Surrogate-model predictions

| crystal | space group | system | theory | remark | result |
|---|---|---|---|---|---|
| m-HfO2 | - | nearest-neighbour pair of Zr at a site normally held by Hf and the Mn interstitial | ML-HSE06 | - | binding energy of the -1 complex 0.15 eV |
| α-Al2O3 | - | complex of substitutional chlorine on the oxygen sublattice and a Ta_Al substitution | ML-predicted HSE06 | - | energy released by the reaction Cl_O(+1) + Ta_Al(-1) → Cl_O–Ta_Al(0) 1.17 eV |
| α-quartz SiO2 | - | N on O's site next to interstitial N | estimated HSE06 | shallow levels aren't counted | transition level above valence band (+2/+1) 0.7 eV |
| cubic Y2O3 | Ia-3 | nearest-neighbour configuration of Zn occupying one Y site and the Zn-on-Y substitution | ML-HSE06 | shallow levels aren't counted | -2/-4 level, VBM-referenced 5.53 eV |
| alpha-quartz GeO2 | P3121 | Hf_Ge-Mg_Ge pair | estimated HSE06 | shallow levels aren't counted | ε(+1/0) − E_V 0.8 eV |
| wurtzite AlN | - | C_N-Ni_i complex | estimated HSE06 | - | association energy for C_N(0) + Ni_i(+2) → C_N–Ni_i(+2) 1.03 eV |
| wurtzite GaN | - | F on N's site next to Ta on Ga's site | ML-predicted HSE06 | - | energy lowering upon pairing, F_N(0) + Ta_Ga(+2) → F_N–Ta_Ga(+2) 0.71 eV |
| monoclinic ZrO2 | - | Ge_Zr-Na_Zr pair | ML-predicted HSE06 | - | complex binding energy for total charge -3 0.54 eV |
| Sc2O3 | Ia-3 | diffusing N interstitials in charge state +1, bixbyite | estimated HSE06 | - | hopping barrier for long-range diffusion 1.99 eV |
| wurtzite ZnO | - | F_O-Zn_i pair | ML-HSE06 | - | binding energy (positive if they attract) (F_O(+1) + Zn_i(+2) → F_O–Zn_i(+3)) -1.17 eV |
| diamond cubic Si | Fd-3m | complex of silver substituting for silicon and gallium in place of one silicon atom | ML-predicted HSE06 | - | binding energy for Ag_Si(0) + Ga_Si(-1) → Ag_Si–Ga_Si(-1) 0.67 eV |
| hexagonal La2O3 | - | Li interstitial beside Fe at a La site | ML-HSE06 | - | binding energy (positive if they attract) (Fe_La(0) + Li_i(+1) → Fe_La–Li_i(+1)) 0.36 eV |
| CuAu-I ordered InGaAs2 | P-4m2 | Ti-on-In substitution and substitutional Hf on the In site side by side, an ordered alloy | ML-predicted HSE06 | - | pair binding energy for a Fermi level at the valence band's top -0.26 eV |
| rutile SnO2 | - | Si on Sn's site next to interstitial Be | ML-predicted HSE06 | - | binding energy with the Fermi level at the conduction band's bottom 0.7 eV |
| beta-SiC | - | nearest-neighbour configuration of a single Ga atom replacing C and B occupying one C site | ML-predicted HSE06 | - | complex binding energy, B_C(0) + Ga_C(+1) → B_C–Ga_C(+1) 1.21 eV |
| zinc-blende GaAs | - | Fe atom occupying a Ga site paired with an extra, interstitial F atom | estimated HSE06 | shallow levels aren't counted | transition level above valence band (-1/-2) 0.88 eV |
| CaF2 | - | vacancy-assisted Nb on Ca sites (with V_Ca) carrying total charge +1, fluorite-type | estimated r2SCAN | - | long-range migration barrier 2.9 eV |
| β-Si3N4 | P63/m | K on the Si sublattice in the first coordination shell of a single Ge atom replacing Si | ML-HSE06 | shallow levels aren't counted | -2/-3 level relative to the VBM 2.79 eV |
| orthorhombic Si2N2O | - | Ag substituting for Si next to a N vacancy | ML-estimated HSE06 | - | binding energy of the pair in charge state -2 4.54 eV |
| 3C-GaP | - | Ca at a site normally held by Ga in the first coordination shell of substitutional Zn on the Ga site | surrogate HSE06 | shallow levels aren't counted | CBM-referenced depth of ε(0/-1) 2.16 eV |
| AlAs | F-43m | F hopping via vacancies, zinc-blende, on As's site, paired with a vacancy of As, charge -1 | ML-predicted r2SCAN | - | migration energy 2.52 eV |
| HfZrO4 | Pc | 1NN complex of substitutional Sc on the Hf site with a single Fe atom replacing Zr, an ordered alloy | surrogate HSE06 | shallow levels aren't counted | transition level above valence band (-2/-3) 3.41 eV |
| cubic CeO2 | - | nearest-neighbor pair of Sc on the Ce site and substitutional Lu on the Ce sublattice | surrogate HSE06 | - | energy lowering upon pairing, Lu_Ce(-1) + Sc_Ce(+1) → Lu_Ce–Sc_Ce(0) 0.72 eV |
| TiO2 | P42/mnm | Ni migration by the interstitial mechanism, rutile, charge +3 | ML-estimated HSE06 | - | migration enthalpy 0.94 eV |